Machine-learning estimates, not calculations

With surrogate HSE06, we obtain for a vacant Hf site next to an extra, interstitial O atom in monoclinic HfO2 (remark: shallow levels aren't counted) a -2/-4 level, VBM-referenced of 2.47 eV.
With surrogate HSE06, we obtain for yttrium at an aluminum site beside rhenium substituting for aluminum in wurtzite AlN (remark: shallow levels aren't counted) a 0/-1 ionization level above the VBM of 4.51 eV.
Calculations on P on C's site next to interstitial Li in 4H-SiC with surrogate HSE06 (remark: shallow levels aren't counted) yield a +2/0 level relative to the VBM of 2.51 eV.
Calculations on C on the O sublattice and N at a site normally held by O side by side in cubic Y2O3 with ML-predicted HSE06 (remark: shallow levels aren't counted) yield a transition level above valence band (+1/0) of 3.79 eV.
Calculations on B on Ge's site next to Ta on Ge's site in rutile GeO2 with estimated HSE06 (remark: shallow levels aren't counted) yield a location of ε(+1/0) above the valence band edge of 0.26 eV.
With ML-predicted HSE06, we obtain for I at a site normally held by Si adjacent to N at a site normally held by Si in c-Si (remark: shallow levels aren't counted) a thermodynamic charge transition level (+1/0) from the valence band of 0.98 eV.
Calculations on silver in place of one gallium atom next to an aluminum atom occupying a gallium site in crystalline InGaZnO4, with Ga and Zn ordered in rows with estimated HSE06 (remark: shallow levels aren't counted) yield a 0/-1 ionization level above the VBM of 0.9 eV.
With surrogate HSE06, we obtain for Ag substituting for La next to substitutional Te on the O sublattice in hexagonal La2O3 (remark: shallow levels aren't counted) a transition level above valence band (+2/0) of 1.7 eV.